crystal  symmetry  system  method  remark  result
crystalline Pt3Mo on amorphous Al2O3  -  -  ML-DFT-r2SCAN  a learned potential made the glass  unrelaxed work of separation 1.89 J/m²
Pd2Ge(11-21) (P-62m) on top of TlAsS2(001) (P2_1/c)  -  -  ML-r²SCAN+rVV10  this method failed a lab check  work of separation 0.84 J/m²
Nb6AuSb  P63mc  (10-16) surface  ML-DFT-r2SCAN  -  work function 3.94 eV
amorphous Fe84B12W4  -  -  ML-DFT-r2SCAN  a learned potential made the glass; the modulus is about 15% above a fully relaxed glass's  Young's modulus 161 GPa
amorphous Sr78B11Li11 oxide  -  -  ML-r²SCAN with HSE06's shift  a learned potential made the glass; this method failed a lab check  predicted Tauc gap 4.02 eV
non-crystalline W0.49Bi0.37Al0.14O2.23  -  -  ML-r²SCAN+rVV10  a learned potential made the glass  formation energy -2.14 eV/atom
Ga1 Ge1 Hf4  P4/mcc, #124  -  ML-DFT-r2SCAN  -  predicted band gap 0.00 eV
Si(111) (Fd-3m) on top of Sr2ZnN2(001) (I4/mmm)  -  -  ML-r²SCAN+rVV10  this method failed a lab check  work of separation 1.27 J/m²
amorphous Al50Zr25Sc15La10 oxynitride with 7% N  -  -  ML-r²SCAN+rVV10  a learned potential made the glass  formation energy -3.34 eV/atom
C2 Hf1 Ta2  Immm, #71  (103)-oriented surface  ML-DFT-r2SCAN  -  surface energy 2.28 J/m2
Hf3SnC2  P-43m  neutral Hf vacancy, Hf-rich  ML-DFT-r2SCAN  -  formation energy 4.51 eV
CuCrMo2O8  C2/c  -  ML-r²SCAN+U  -  shear modulus 48.8 GPa
BaP2N4  P6322  (10-10) surface, from the bulk band edges  ML-DFT-HSE06  -  ionization potential 5.00 eV
MgPdTeO6  P-31c  -  ML-DFT-r2SCAN  -  hole mass 3.6 m_e
Ba4Pb2Ga3Ta3O18  Imm2  Ho on Ba's site  an ML model of the study of a defect (r²SCAN, against HSE06's band edges, with one trapped carrier's self-interaction removed)  further charges may be stable  defect's formation energy in mid-gap, under the growth that favours it 0.95 eV
Sr2TlSbO6  R-3  -  ML-DFT-HSE06  -  predicted band gap 2.23 eV
MgFeNMo3O14  P1  -  ML-r²SCAN+U  -  bulk modulus 35.9 GPa
In1 Nd1 O6 Te1  P-31c, #163  -  ML-DFT-r2SCAN  -  static dielectric constant 12.7
In0.25Al0.125Ga0.625As/Cd0.125Zn0.875Se heterojunction (substrate: AlAs0.875P0.125(001))  -  -  ML-HSE06 + spin-orbit coupling  this method failed a lab check  electron barrier from the first layer into the second 0.07 eV
Hf on a CdZnTe2(110) substrate  -  -  ML-DFT-r2SCAN  -  interface energy 0.32 J/m²
Au1 Cs2 H1  Cmcm, #63  (010)-oriented surface  ML-r²SCAN+rVV10  -  ionization potential 2.50 eV
I1 Pr3 S8 Si2  C2/c, #15  -  ML-DFT-r2SCAN  -  electron effective mass 1.54 m_e
F8 Sr2 Zr1  C2/m, #12  pair of Zr_Sr and Sr_Zr antisite defects, charge: 0  ML-DFT-r2SCAN  -  energy to exchange two nearby atoms 2.23 eV
CrMn2Co  P-31m  (0001) surface  ML-RPBE  -  adsorption energy of C by RPBE 1.54 eV